Learned estimates of DFT results for known or invented materials (not simulated directly).

When cubic Cd2ZrCa4O8 (Fm-3m) is calculated with ML-r²SCAN+rVV10, the bulk modulus K is 126 GPa.
We ran ML-HSE06 + spin-orbit coupling on In0.3125Ga0.6875P/MgS0.875Te0.125 on GaAs(001) (remark: this method failed a lab check) and found that its conduction band offset E_c(MgS0.875Te0.125) − E_c(In0.3125Ga0.6875P) is 0.29 eV.
When orthorhombic AlNaRb2P2 (Ibam) is calculated with ML-r²SCAN and r²SCAN+rVV10, the clamped-ion dielectric permittivity ε(∞) is 5.33.
When La10Cu2Sn3Bi3 (P2/c) is calculated with ML-r²SCAN+rVV10, the estimated electronic band gap is 0.00 eV.